formula; symmetry; theory; estimated band gap [eV]
Ba16Ag15Sb15BiH; Amm2; ML-HSEsol; 0.36